These calculated values have been blurred a little, so none is exact

approximate HSE06 predicts that C_O with a neighbouring V_O, q = 0 in Al2O3 [R-3c] (corundum) has a migration barrier (in all three dimensions) of 3.23 eV.